About these data: all values are estimated by a machine-learned model of the named method and are neither calculated nor measured. Some random noise has been added.

The ML-estimated r²SCAN result for the energy of segregation (dopant at the optimal interface site minus dopant in the semiconductor) of the Eu/Si(001) interface with the Zr_i defect (remark: an idealized interface) is -3.1 eV.
Applied to an interstitial hydrogen atom at the interface of a-SiO1.22N0.52 on Si(001) (remark: an idealized interface; a learned potential made the glass), ML-estimated r²SCAN gives the interfacial dopant segregation energy as about -1.9 eV.
For hafnium at an interstitial site at the plane of contact between Ir2Si and Si(110) (remark: an idealized interface), ML-estimated r²SCAN gives the bulk-to-interface segregation energy as about -3.5 eV.
The bulk-to-interface segregation energy for interstitial palladium located at the Ge(111)/MoSi2 boundary (remark: an idealized interface), according to ML-estimated r²SCAN, is -1.8 eV.
Question: For the Ga/Si(110) heterointerface hosting gallium at a site normally held by Si (remark: an idealized interface), what is the bulk-to-interface segregation energy in ML-estimated r²SCAN? Answer: -0.53 eV.
Using ML-estimated r²SCAN, we find that the energy of segregation (dopant at the optimal interface site minus dopant in the semiconductor) for substitutional beryllium at the interface of SiGe(110) with an overlayer of Ba (remark: an idealized interface) is -1.39 eV.
What does ML-estimated r²SCAN give for the dopant segregation energy (best interface site relative to the semiconductor interior, negative if the interface is preferred) of selenium on a host lattice site at the V3Ge (relaxed from COD 1538974)/Si(110) interface (remark: an idealized interface)? about -2.13 eV.
The ML-estimated r²SCAN number for the bulk-to-interface segregation energy of substitutional nitrogen in the interfacial region of C49-TiSi2/SiGe(001) (remark: an idealized interface) is -3.47 eV.
The dopant segregation energy that ML-estimated r²SCAN assigns to an interface between YRh2 and Si(001) containing an interstitial oxygen atom (remark: an idealized interface) is about -0.7 eV.
The dopant segregation energy (positive if the dopant prefers the semiconductor interior to every interface site) that ML-estimated r²SCAN assigns to Cr on SiGe(110) with an interstitial sodium atom at the interface (remark: an idealized interface) is -1.0 eV.
Evaluating the segregation energy for a single tellurium atom replacing Ge at the interface between GdSi and Ge(001) (remark: an idealized interface) with ML-estimated r²SCAN gives -4.0 eV.
For an interface between CoAl and Si(001) containing the Zr_i defect (remark: an idealized interface), the ML-estimated r²SCAN segregation energy per atom (most stable interface position minus a position inside the semiconductor) is about -2.70 eV.
Turning to substitutional arsenic sitting between the Zr film and the Ge(001) surface (remark: an idealized interface), the ML-estimated r²SCAN interfacial segregation energy (energy at the preferred interface site, taking the semiconductor interior as zero) amounts to -1.5 eV.
Going by ML-estimated r²SCAN, the interface segregation energy (referenced to the dopant inside the semiconductor, negative if the best interface site attracts it) for antimony on the Si sublattice sitting between the WGe2 film and the Si(110) surface (remark: an idealized interface) should be about -0.82 eV.
Modelling the carbon-on-Si substitution at the SiGe(001) face beneath a layer of MgY (remark: an idealized interface) with ML-estimated r²SCAN, one finds that the bulk-to-interface segregation energy is about -1.0 eV.
We consider the YIn/Si(111) interface with an interstitial tantalum atom (remark: an idealized interface), for which the ML-estimated r²SCAN segregation energy (negative when the best interface site is more stable than a site inside the semiconductor) is about -1.97 eV.
For an extra titanium atom between lattice sites at the junction of Zr2Cu (relaxed from COD 1524981) and Si(001) (remark: an idealized interface), ML-estimated r²SCAN gives the segregation energy as about -1.66 eV.
